{"formula": "GeSiAsSe glass (atomic ratio Ge:Si:As:Se = 10:16:14:60)", "xc": "ML-HSE06", "remark": "a learned potential made the glass", "predicted band gap Eg excluding band-tail states [eV]": 2.46}
{"formula": "Nb7SbBr21Cl3O8", "sg": "P-1", "xc": "ML-r2SCAN", "predicted E_gap [eV]": 1.59}
{"formula": "Cs3RbBaAu4Se", "sg": "Fm-3m", "xc": "ML-HSE06", "formation energy [eV per atom]": -0.66}
{"formula": "germanium(110)–palladium diarsenide interface", "xc": "ML-r²SCAN with HSE06 band edges", "remark": "this method failed a lab check", "φBn [eV]": 0.62}